Estimated by a model fitted to DFT

estimated HSE06 predicts that the Ba_Hf-Ni_i pair in monoclinic HfO2 (remark: shallow levels aren't counted) has a -1/-2 charge-state transition energy above the VBM of 3.72 eV.
estimated HSE06 gives interstitial vanadium neighboring interstitial Cu in theta-Al<sub>2</sub>O<sub>3</sub> (remark: shallow levels aren't counted) a (3+/2+) CTL above the VBM of 2.83 eV.
estimated HSE06 gives a P_C substitution paired with an extra, interstitial K atom in C (Fd-3m) (remark: shallow levels aren't counted) a location of ε(0/-1) above the valence band edge of 4.98 eV.
surrogate HSE06 predicts that the nearest-neighbour configuration of one Ca atom in place of a host Si atom and a vacancy on the Si sublattice in low quartz (SiO2) (remark: shallow levels aren't counted) has a transition level above valence band (0/-1) of 2.95 eV.
surrogate HSE06 gives a complex of one Co atom in an interstitial position and substitutional P on the O site at nearest-neighbour separation in β-Ga2O3 (remark: shallow levels aren't counted) a (+3/+2) level measured from the valence band maximum of 1.91 eV.
surrogate HSE06 predicts that the nearest-neighbour pair of Ti substituting for Si and the C_i defect in β-Si3N4 (P63/m) (remark: shallow levels aren't counted) has a ε(-1/-2) above the valence band maximum of 3.73 eV.
surrogate HSE06 gives the nearest-neighbour configuration of Si on the C sublattice and Te occupying one Si site in 4H-SiC (remark: shallow levels aren't counted) a transition level above valence band (+2/+1) of 2.15 eV.
estimated HSE06 predicts that substitutional Sc on the Zr site paired with a single As atom replacing O at nearest-neighbour distance in monoclinic ZrO2 (P21/c) (remark: shallow levels aren't counted) has a transition level above valence band (+4/+2) of 2.06 eV.